Estimates, from a fitted model

# ML-estimated work function [electron-volts]; ML-estimated bulk modulus B [gigapascals]; ML-estimated thermal conductivity [W m⁻¹ K⁻¹]; ML-estimated volume per atom V₀ [Å³ per atom]; ML-estimated enthalpy of formation [eV/at.]
Al2FeSc6, 3.41 74 3.81 21 -0.36
TlBi0.5Sb0.5Te2, 4.75 35 0.80 33 -0.24
Fe2Pt, 4.41 170 39.6 13.6 -0.15
Tb0.05Pr0.95B5.87, 3.09 170 64 10.1 -0.50
stannous metaphosphate (SnP2O6), 5.10 36 2.64 13.9 -2.18